A machine-learned model estimated all of the following values to approximate the stated functional; they are not calculations or measurements. Some random noise has been added.

Density functional theory with ML-r²SCAN+rVV10 puts the interfacial work of separation for the hafnium(0001)/anti-CdI2-structured tantalum hemicarbide (011̄1) interface after the addition of 2/3 ML of Ti (remark: this method has passed no lab check, and failed one on pairs that react) at 4.0 J m-2.
The entry for a film of ruthenium aluminide (110) on Sr-terminated orthorhombic perovskite-structured strontium hafnate (101) with 1/3 ML of B at the interface (remark: this method failed a lab check: a work of adhesion's change between two substrates) records the ML-r²SCAN+rVV10 relaxed separation work (lower of the values for leaving the impurity on the film or on the substrate) as about 2.0 J m-2.
In this work, the work of adhesion (energy per area to part the interface into relaxed surfaces, leaving the impurity where the energy is lower) for hafnium(0001)/Fe2P-structured palladium silicide (112̄1) with B at 10.4 atoms per nm² between film and substrate (remark: this method has passed no lab check, and failed one on pairs that react) at the ML-r²SCAN+rVV10 level is 3.2 J m-2.
Entry for the copper(111)-on-trigonal boria-structured boron oxide (011̄1) interface carrying 5.1e14 atoms/cm² of Si (remark: this method failed a lab check: a work of adhesion's change between two substrates): ML-r²SCAN+rVV10 interfacial work of separation (both surfaces relaxed, impurity retained by the one that binds it more strongly) = about 0.3 J m-2.
For the tin(100)-on-anti-anatase-structured dimolybdenum nitride (101) interface carrying F at 7.9 atoms per nm² (remark: not checked against measurements), the ML-r2SCAN relaxed separation work (lower of the values for leaving the impurity on the film or on the substrate) is 0.13 J m-2.
